Approximate values from a learned model (not calculations).

| Compound | Space group | Method | Reflectance at the dip [%] |
|---|---|---|---|
| Al3Ba12Ge9Sb8 | P312, trigonal | ML-r²SCAN | 38 |
| Tl2Rh3O2 | R-3m, rhombohedral | ML-r²SCAN | 37 |
| RhIr2NbTa42Mg2 | I-42m, tetragonal | ML-r²SCAN | 48 |
| Ag8Ho7TbGe8 | P-62m, hexagonal | ML-r²SCAN | 46 |
| AuAs3 | Pmm2, orthorhombic | ML-r²SCAN | 65 |
| AlIn3Sn4Sr2 | P-4m2, tetragonal | ML-r²SCAN | 56 |
| PtIr2RhLa6 | R3, rhombohedral | ML-r²SCAN | 41 |
| AuIr2Sc4 | Cm, monoclinic | ML-r²SCAN | 40 |
| RuNbCAl | P63mc, hexagonal | ML-r²SCAN | 45 |
| Al3PtLa2 | P63/mmc, hexagonal | ML-r²SCAN | 56 |
| Mn6YCa2 | P6/mmm, hexagonal | ML-r²SCAN | 42 |
| VTiPd2 | P4/mmm, tetragonal | ML-r²SCAN | 49 |
| GaRh4Mn2Ge | R-3m, rhombohedral | ML-r²SCAN | 42 |
| Sn2Pt3NiSc2 | P4mm, tetragonal | ML-r²SCAN | 41 |
| Ru2Al3ZnY3 | P-62m, hexagonal | ML-r²SCAN | 53 |
| SnInTi2C | R3m, rhombohedral | ML-r²SCAN | 47 |
| TaV3W4 | Pmmm | ML-r²SCAN | 52 |
| Sn3AuBa2Ge4 | P-4m2, tetragonal | ML-r²SCAN | 54 |
| RuLa2Ge | P21/m, monoclinic | ML-r²SCAN | 48 |
| Mn3NaS4F2 | P-3m1, trigonal | ML-r2SCAN+rVV10 | 20 |
| PtPd2Zr3 | P21/m, monoclinic | ML-r²SCAN | 41 |
| Rh5Pd3Sc2Ca2 | I4mm, tetragonal | ML-r²SCAN | 47 |
| LaPdPt | Imma | ML-r²SCAN | 50 |
| NbCuGa | I4mm | ML-r²SCAN | 45 |